Estimates, from a fitted model

Columns: ML-estimated atomic volume [Å³]; ML-estimated melting temperature [K]
MgCsAsO₄: 17.51 1327
Rb3GeCCl4O3: 23.9 662
AsH₅C₅NClO₂: 11.70 491
InLaS5Zn2: 21.9 1393
Cs₂SiOsF₁₀: 16.95 707
LaF₂: 16.81 1637
Pnma ZrCdEu: 27.6 1240
GdF₀.₅H₁.₅: 12.89 1383
NiTb₂B₈O₁₆: 9.11 1532
CsScO2: 18.71 1840
CuLi₂P₄O₁₂: 11.66 1041
Co₂YbK₅O₂₄N₁₂: 13.21 654
P6₃/mmc Hg₃Ce: 24.3 1056
LiYAuF6: 12.98 986
C2/c CaBF₅: 13.45 766
Sr2MnSi2S6O: 22.5 1353
VSbPd₂: 16.06 1378
C₇H₃ClFAsO₃: 12.99 496
Sc2As2H2SO11: 12.07 1061
Sr₄As₂Se₆O₂₁: 15.13 1111
Ba₂TbNb₀.₉₈Ta₀.₀₂Ce₀.₀₁₈O₆.₀₄: 15.19 2641
RbEu3SiCl3O4: 21.0 1378
Cu₂₀Zr₆P₁₃: 13.95 1479
CuSrH₈Br₄O₄: 14.58 570
Ba2Nb6S2O21: 14.32 1422
RuAsO₄: 11.64 1217
H₈PtN₂Cl₂O₆: 10.90 417
F4H3Br2: 14.92 225
Rb3EuSi2O7: 16.75 1557
Ba₂Cu₀.₈₅Ag₀.₁₅TeS₆: 25.6 1056
Sc₀.₃SiMo₀.₇P₃O₁₁: 13.08 1205
H₁₂CuSO₄N₁₁: 9.32 411